Estimates for ideal, clean interfaces

1. 413 MAX phase AlTi4N3 (0001) on orthorhombic PtGeSe (010): ML-estimated r²SCAN+rVV10 (remark: this method failed a lab check: work of separation) ideal work of separation (W_sep) 3.25 J m-2
2. hcp Er (0001) on cubic K2O (110): ML-estimated r²SCAN+rVV10 (remark: this method failed a lab check: work of separation) ideal work of separation (W_sep) 1.35 J m-2
3. cubic ScAl3 (100) on orthorhombic GaO2H (100): ML-estimated r²SCAN+rVV10 (remark: this method failed a lab check: work of separation) ideal work of separation (W_sep) 1.59 J m-2
4. cubic BaNbO3 (100) on cubic LaNi2 (100): ML-estimated r²SCAN+rVV10 ideal work of separation (W_sep) 2.01 J m-2
5. Au(001) on MoC(10−10) (tungsten carbide structure): ML-estimated r²SCAN+rVV10 (remark: this method has passed no lab check, and failed one on pairs that react) separation work 2.76 J m-2
6. hexagonal ZrNi3 (0001) on C15 YPt2 (111): ML-estimated r²SCAN+rVV10 ideal work of separation (W_sep) 4.14 J m-2
7. I-42m Zr3GeO8(001) on I4/mmm Sr4P2O(001): ML-estimated r²SCAN+rVV10 ideal work of separation (W_sep) 1.26 J m-2
8. orthorhombic Ti6Ge5 (010) on tetragonal TlAlF4 (001): ML-estimated r²SCAN+rVV10 (remark: this method failed a lab check: work of separation) ideal work of separation (W_sep) 0.35 J m-2
9. body-centered tetragonal In (101) on fcc Cu (100): ML-estimated r²SCAN+rVV10 ideal work of separation (W_sep) 2.13 J m-2
10. rhombohedral Al2O3 (0001) on cubic CsCl (110): ML-estimated r²SCAN+rVV10 ideal work of separation (W_sep) 1.09 J m-2
11. fcc Rh (110) on β′-TaRu (111): ML-estimated r²SCAN+rVV10 ideal work of separation (W_sep) 6.44 J m-2
12. cubic MgSe (100) on antifluorite Li2O (111): ML-estimated r²SCAN+rVV10 ideal work of separation (W_sep) 0.46 J m-2
13. hexagonal WSe2 (0001) on hexagonal Li3P (0001): ML-estimated r²SCAN+rVV10 ideal work of separation (W_sep) 0.35 J m-2
14. L10 NbIr (100) on Mn5Si3-type Y5Si3 (10-10): ML-estimated r²SCAN+rVV10 ideal work of separation (W_sep) 4.41 J m-2
15. Fm-3m Pd(111) on Pm-3m TmAu(111): ML-estimated r²SCAN+rVV10 ideal work of separation (W_sep) 3.78 J m-2
16. C15 YPt2 (111) on cubic LaRh2 (111): ML-estimated r²SCAN+rVV10 ideal work of separation (W_sep) 3.9 J m-2